Values estimated by a neural network for possibly hypothetical materials

crystal  symmetry  theory  CBM effective mass [m₀]
CsKPuSe3  Cmcm, orthorhombic  ML-r²SCAN+rVV10  8
SrCa4Sn5S3O24  Pmmm  ML-r²SCAN  0.5
YNbSe2(TeSe3)2  R3m  ML-r²SCAN  0.7
chlormanganokalite (K4MnCl6)  -  ML-r²SCAN+U+rVV10  0.9